RuSb on a-SiO2 was studied in ML-r2SCAN (remark: a learned potential made the glass; this method failed a lab check), where its effective work function equals 4.5 eV. Sr3Hf on amorphous Al2O3 with 4.5 O/nm² between them was studied in ML-r2SCAN (remark: a learned potential made the glass; this method failed a lab check), where its effective work function equals 3.1 eV. crystalline Ru3Zr on amorphous Al2O3 with 2 O/nm² between them was studied in ML-r2SCAN (remark: a learned potential made the glass; this method failed a lab check), where its effective work function equals 4.3 eV. Within ML-r2SCAN, TiW on amorphous SiO2 (remark: a learned potential made the glass; this method failed a lab check) is found to have an effective work function of 3.8 eV. Within ML-r2SCAN, crystalline Ta3Zn on a-HfO2, with 2 O/nm² at the interface (remark: a learned potential made the glass; this method failed a lab check) is found to have an effective work function of 3.8 eV. Within ML-r2SCAN, crystalline ScVN2 on amorphous ZrO2 with 2 O/nm² between them (remark: a learned potential made the glass; this method failed a lab check) is found to have an effective work function of 4.2 eV. Within ML-r2SCAN, W3Ag on a-SiO2 (remark: a learned potential made the glass; this method failed a lab check) is found to have an effective work function of 4.0 eV. IrSc on amorphous SiO2 was studied in ML-r2SCAN (remark: a learned potential made the glass; this method failed a lab check), where its effective work function equals 3.5 eV. crystalline HfNb on amorphous ZrO2 with 4.5 O/nm² between them was studied in ML-r2SCAN (remark: a learned potential made the glass; this method failed a lab check), where its effective work function equals 3.6 eV. Within ML-r2SCAN, largely disordered MgSr on a-ZrO2, with 2 O/nm² at the interface (remark: a learned potential made the glass; this method failed a lab check) is found to have an effective work function of 3.4 eV. Within ML-r2SCAN, largely disordered Ta3Sr on a-Al2O3, with 2 O/nm² at the interface (remark: a learned potential made the glass; this method failed a lab check) is found to have an effective work function of 3.2 eV. Within ML-r2SCAN, Zr3La on a-Al2O3 (remark: a learned potential made the glass; this method failed a lab check) is found to have an effective work function of 3.5 eV.